Calculated results with some random noise added

At the approximate HSE06 hybrid DFT level, Ge on Si's site next to a vacancy of Si in diamond cubic Si (Fd-3m) shows a complex binding energy (energy released on pairing) for neutral defects of 0.47 eV.

At the approximate HSE06 hybrid DFT level, Sc_Ga–S_N in wurtzite gallium nitride (P6_3mc, hexagonal) shows a complex binding energy (energy released on pairing) for S_N^+ + Sc_Ga^0 ⇌ (S_N–Sc_Ga)^+ of -0.06 eV.

According to approximate HSE06 hybrid DFT, Zr_Al–Cl_O in alpha-alumina (R-3c, rhombohedral) (remark: Cl_O–Zr_Al(-1) has rearranged away from the named sites; the host may rearrange around Cl_O–Zr_Al(-1)) has an E(0/-) - E_VBM of 7.14 eV.

According to approximate HSE06 hybrid DFT, Zn_Al–Li_Al in 2H-aluminum nitride has a complex binding energy (energy released on pairing) for Li_Al^- + Zn_Al^- ⇌ (Li_Al–Zn_Al)^2- of -0.18 eV.

At the approximate HSE06 hybrid DFT level, Sc_Hf–C_O in ordered Hf0.5Zr0.5O2 (Pc, monoclinic) (ordered alloy) shows a complex binding energy (energy released on pairing) for C_O^3+ + Sc_Hf^- ⇌ (C_O–Sc_Hf)^2+ of 0.89 eV.

According to approximate HSE06 hybrid DFT, an Al_Ge center in α-quartz germanium dioxide has an E(+/0) - E_VBM of 0.26 eV.

At the approximate HSE06 hybrid DFT level, W_Hf–C_O in monoclinic hafnium oxide (P2_1/c, monoclinic) (remark: C_O–W_Hf can rearrange into a lower defect) shows an E(0/-) - E_VBM of 4.34 eV.

According to approximate HSE06 hybrid DFT, Ga on Si's site next to interstitial Cu in α-quartz SiO2 (P3221) has a complex binding energy (energy released on pairing) for Ga_Si^- + Cu_i^+ ⇌ (Ga_Si–Cu_i)^0 of 1.51 eV.

At the approximate HSE06 hybrid DFT level, V_As–Si_Ga in zinc-blende gallium arsenide (remark: Si_Ga–v_As(-1) can rearrange into a lower defect; Si_Ga–v_As can rearrange into a lower defect) shows an E_CBM - E(0/-) of -0.07 eV.

At the approximate HSE06 hybrid DFT level, Al on Si's site next to Be on Si's site in 4H-SiC (P63mc) shows an E(2-/3-) - E_VBM of 2.04 eV.

According to approximate HSE06 hybrid DFT, N_O–Ga_Zr in monoclinic zirconia has a complex binding energy (energy released on pairing) for Ga_Zr^- + N_O^5+ ⇌ (Ga_Zr–N_O)^4+ of 2.68 eV.

According to approximate HSE06 hybrid DFT, F on O's site next to N on O's site in β-Ga2O3 (C2/m) has a complex binding energy (energy released on pairing) for F_O^+ + N_O^- ⇌ (F_O–N_O)^0 of 0.28 eV.